Machine-learning estimates, not calculations

Q: What does ML-predicted r2SCAN+rVV10 give for cubic ZnS(110) deposited on TiO2(112) [I41/amd]?
A: The ideal work of separation (W_sep) is 0.69 J/m2.

Task: estimate the ML-predicted r2SCAN+rVV10 result for cubic InTe(111) deposited on orthorhombic CrB(021).
Answer: ideal work of separation (W_sep) 2.47 J/m2

Q: What does ML-predicted r2SCAN+rVV10 give for monoclinic Pt6Si5(001) deposited on tetragonal BaAu2O4(100) (remark: this method failed a lab check: work of separation)?
A: The ideal work of separation (W_sep) is 4.44 J/m2.

Q: What does ML-predicted r2SCAN+rVV10 give for Cmcm NiB(110) on P4/nmm LaOCl(001) (remark: this method failed a lab check: work of separation)?
A: The ideal work of separation (W_sep) is 0.62 J/m2.